Estimates, from a fitted model

For each compound: ML-estimated enthalpy of formation ΔH_f [eV per atom]; ML-estimated mean atomic volume [Å³]; ML-estimated thermal conductivity [W m⁻¹ K⁻¹]; ML-estimated hardness [HV]
Mn7GeO12 is -2.03 10.29 4.21 1026
Ca3ZrMo2N6 is -1.25 12.49 6.0 1317
Ba2SO4 is -2.71 17.47 1.69 270
Ag6H4S5 is -0.10 16.78 0.53 76
CdICl is -1.00 30.4 0.87 51
RuBi3 is 0.01 26.3 3.38 176
H2CrS4 is -0.37 17.91 2.21 181
SrCe0.92Y0.08O2.975 is -3.53 15.62 3.19 689
Rb6MgO4 is -1.53 22.2 1.09 185
GdTbO3 is -3.82 14.40 2.25 702
MgAg2 is -0.15 17.73 190 156
Sr2NiMoSe6 is -1.06 23.4 0.73 268
TiCl (space group I41/amd) is -1.32 19.07 4.09 229
GeCr2O4 is -2.06 11.15 3.61 1104
La3MnSn2Pd7 is -0.81 20.1 8.4 365
Cu2SbHO5 is -1.18 11.12 3.73 568
Y13Ce2 is -0.06 33.1 8.3 54
Mg0.36Cr2.64O4 is -2.43 10.20 8.4 1778
La2Lu9Si2Ge3 is -0.73 24.9 1.37 499
RbYb3F10 is -4.06 14.20 1.92 377
Ca3H3Br2Cl is -1.64 18.90 2.32 146
Sc2Pd2Al is -0.90 17.83 22.5 637
Ta4Cr2Pd2Se15 is -0.73 21.3 3.27 261
Nb1.7Pd1.3 is -0.28 16.23 22.3 545
K2CdCl4 is -1.91 28.9 1.17 35.2
TaAl2 is -0.27 16.05 22.4 740
Si14H10 (space group P21) is 0.05 16.79 10.0 465
Mn3Tl0.78N1.17 is -0.30 12.79 6.6 583
Al0.9In0.1N is -1.47 10.90 18.9 1604
Na2Mn3O4 is -1.96 12.13 3.58 376
NdGa3 is -0.60 20.5 25.2 274
HfCd (space group P4/nmm) is -0.13 21.1 31.7 152